# Machine-learning estimates for possibly hypothetical materials (not simulated directly)

With ML-DD-RSH-CAM with spin-orbit coupling, we obtain for In$_{2}$SnS$_{4}$ [No. 63] an estimated VBM–CBM gap of 0.76 eV.
With ML-HSE06, we obtain for Ag$_{4}$Ge [No. 3] an estimated VBM–CBM gap of 0.00 eV.
Calculations on K2OsCl5F [I4mm] with ML-HSE06 yield an estimated VBM–CBM gap of 1.92 eV.
Calculations on LiMg$_{26}$Se$_{26}$I [No. 216] with ML-HSE06 yield an estimated VBM–CBM gap of 3.41 eV.
Calculations on Rb$_{4}$YPu$_{3}$S$_{8}$ [No. 166] with ML-HSE06 yield an estimated VBM–CBM gap of 2.33 eV.
With ML-HSE06, we obtain for KRhCl$_{4}$ [No. 13] an estimated VBM–CBM gap of 2.95 eV.
With ML-HSE06, we obtain for Mg$_{2}$AgAlPo$_{4}$ [No. 121] an estimated VBM–CBM gap of 1.30 eV.
Calculations on Cs8LiCe2USe11 [C2/m] with ML-HSE06 yield an estimated VBM–CBM gap of 1.48 eV.
With ML-HSE06, we obtain for TlScO$_{2}$ [No. 155] an estimated VBM–CBM gap of 2.59 eV.
Calculations on orthorhombic Ca2ScAlSe5 [Cmc21, No. 36] with an ML model of an optimally tuned hybrid with spin-orbit coupling yield an estimated VBM–CBM gap of 2.92 eV.
Calculations on ordered Cd$_{0.75}$Hg$_{0.25}$Sb$_{0.5}$As$_{1.5}$ [No. 148] with ML-HSE06 yield an estimated VBM–CBM gap of 0.00 eV.
Calculations on NaAuPbH$_{6}$ [No. 216] with ML-HSE06 yield an estimated VBM–CBM gap of 2.51 eV.
Calculations on AcAs3C [P312] with ML-HSE06 yield an estimated VBM–CBM gap of 0.28 eV.
Calculations on FrRb2Sb [Fm-3m] with ML-HSE06 yield an estimated VBM–CBM gap of 1.31 eV.
Calculations on Ca$_{2}$HgF$_{6}$ [No. 162] with ML-G0W0 with spin-orbit coupling yield an estimated VBM–CBM gap of 6.72 eV.
Calculations on Rb$_{5}$As$_{4}$I$_{2}$F$_{17}$ [No. 2] with ML-HSE06 yield an estimated VBM–CBM gap of 3.99 eV.